Values estimated by a neural network for real and hypothetical materials (not first-principles results):

Compound	Symmetry	Functional	Absorption cross section per particle volume (C_abs/V) for a small sphere immersed in water, 700 to 1350 nm [μm²/μm³]
Cu2Ag3Au3	Immm, no. 71	ML-r2SCAN meta-GGA	0.9
Ca4NiP2Pd13Rh2	I4mm, no. 107	ML-r2SCAN meta-GGA	5.1
Ca9Ni14As9S	P1	ML-r2SCAN meta-GGA	6.8
CaAuAs	P3m1, no. 156	ML-r2SCAN meta-GGA	3.4
Zr2InGe7W4	Ima2, no. 46	ML-r2SCAN meta-GGA	4.0
Y2AgAs4Ru	P2, no. 3	ML-r2SCAN meta-GGA	5.2
ordered MnGa0.5Al0.5	Pmmm, no. 47	ML-r2SCAN meta-GGA	5.2
CoNiGa2	Fm-3m, no. 225	ML-r2SCAN meta-GGA	10